# Learned estimates of DFT results for known or invented materials (not first-principles results)

crystal; space group; case; theory; remark; result
Ru5Pd43Fe3Zr4Mg3; P4/mmm; -; ML-DFT-r2SCAN; -; elastic constant (C11) 244 GPa
Pd2Ni2ZrSc2Sb4; Pm; -; ML-DFT-r2SCAN; -; elastic constant (C11) 158 GPa
GaVZr6Te2S2; Cm; -; ML-DFT-r2SCAN; -; highest plasma frequency 2.23 eV
a-Al2O3–In2O3–Ga2O3–SnO2 (34.7 mol% Al2O3, 18.6 mol% In2O3, 16.1 mol% Ga2O3, 30.5 mol% SnO2); -; -; ML-r2SCAN+rVV10; a learned potential made the glass; mean coordination of the cations 5.05
PaTlCsCl6; P21; -; ML-r2SCAN+rVV10; -; predicted band gap with spin-orbit coupling 0.96 eV
GaInCdS4; I-4; -; ML-r2SCAN+rVV10; -; hydrostatic bulk modulus 39 GPa
WCuO4; P21/c; -; ML-DFT-r2SCAN; -; gap slope with pressure -20 meV/GPa
BiPd6As2; P-62m; -; ML-DFT-r2SCAN; -; interband ε2 (1 eV) 30.8
Hf3Ti7FeAs4; Fmm2; -; ML-DFT-r2SCAN; -; highest phonon frequency 320 cm-1
Y5Sb4; I4/m; -; ML-DFT-r2SCAN; -; width of hyperbolic range 0.000 eV
Cu2SrTe2; Pnma; Te on the Cu site, under the most favorable growth conditions for the defect; ML-r2SCAN+rVV10 with HSE06 band edges; further charges may be stable; formation energy with Fermi level at valence band top (charge +2) 2.23 eV
SrSb2F8; C2/m; -; ML-DFT-HSE06; -; refractive index 1.609